- Gd2MgO4 (space group P21/m), (10-1) surface, from the bulk band edges: ML-HSE06 ionization energy 6.1 eV
- hexagonal Y<sub>3</sub>HgSiS<sub>7</sub> (11-20) surface (space group P6<sub>3</sub>), from the bulk band edges: ML-r2SCAN ionization energy 4.4 eV
- triclinic BaCdSe<sub>2</sub> (01-1) surface (space group P-1), from the bulk band edges: ML-HSE06 ionization energy 5.2 eV
- monoclinic C<sub>8</sub>H<sub>4</sub>O<sub>4</sub>Pb (001) surface (space group C2), from the bulk band edges: ML-r²SCAN+rVV10 ionization energy 5.6 eV
- hexagonal La<sub>3</sub>WO<sub>6</sub>(BO<sub>3</sub>) (space group P6<sub>3</sub>), (11-20) surface, from the bulk band edges: ML-HSE06 ionization energy 6.0 eV
- monoclinic Mg<sub>2</sub>Ge<sub>2</sub>AsP<sub>3</sub> (001) surface (space group C2), from the bulk band edges: ML-HSE06 ionization energy 4.9 eV
- orthorhombic CdSc<sub>2</sub>S<sub>4</sub> (101) surface (space group Imma), from the bulk band edges: ML-HSE06 ionization energy 5.5 eV
- rhombohedral La<sub>8</sub>YSc<sub>2</sub>Al<sub>4</sub>GaO<sub>24</sub> (0001) surface (space group R-3), from the bulk band edges: ML-HSE06 ionization energy 6.0 eV
- trigonal Tl<sub>2</sub>Si<sub>2</sub>Sn<sub>4</sub>SbCl<sub>16</sub>F<sub>5</sub> (0001) surface (space group P-3), from the bulk band edges: ML-HSE06 ionization energy 7.2 eV
- TlIBr (space group Pnna), (100) surface, from the bulk band edges: ML-r²SCAN+rVV10 ionization energy 6.4 eV
- orthorhombic KWSbO<sub>6</sub> (110) surface (space group Pbcn), from the bulk band edges: ML-HSE06 ionization energy 8.2 eV
- monoclinic CaBiCoO<sub>5</sub> (102) surface (space group P2<sub>1</sub>/c), from the bulk band edges: ML-HSE06 ionization energy 7.5 eV
- orthorhombic HgCdTe<sub>2</sub> (100) surface (space group Pmn2<sub>1</sub>), from the bulk band edges: ML-HSE06 ionization energy 5.4 eV
- CaSc2HfO6 (space group R3), (0001) surface, from the bulk band edges: ML-HSE06 ionization energy 5.0 eV
- monoclinic Cu<sub>2</sub>Sc<sub>2</sub>O<sub>5</sub> (100) surface (space group P2<sub>1</sub>/m), from the bulk band edges: ML-HSE06 ionization energy 6.7 eV
- Y2HgSe4 (space group P21), (101) surface, from the bulk band edges: ML-r²SCAN+rVV10 ionization energy 5.9 eV
- tetragonal CuGaTe<sub>2</sub> (110) surface (space group I-42d), from the bulk band edges: ML-r2SCAN ionization energy 4.7 eV
- SiAsSe3 (space group R-3), (12-32) surface, from the bulk band edges: ML-HSE06 ionization energy 5.7 eV
- tetragonal N<sub>2</sub>WO<sub>6</sub> (100) surface (space group P4<sub>2</sub>/mnm), from the bulk band edges: ML-r²SCAN+U ionization energy 8.0 eV
- MoO2F2 (space group P21/c), (10-2) surface, from the bulk band edges: ML-HSE06 ionization energy 10.2 eV
- Zn2Ge3O8 (space group P63mc), (11-20) surface, from the bulk band edges: ML-HSE06 ionization energy 8.4 eV
- monoclinic La<sub>4</sub>N<sub>2</sub>Se<sub>3</sub> (101) surface (space group C2/c), from the bulk band edges: ML-HSE06 ionization energy 4.8 eV
- rhombohedral Cs<sub>3</sub>AgTe<sub>2</sub> (10-14) surface (space group R-3c), from the bulk band edges: ML-HSE06 ionization energy 3.9 eV
- monoclinic HfPO<sub>4</sub> (20-1) surface (space group C2/m), from the bulk band edges: ML-HSE06 ionization energy 8.2 eV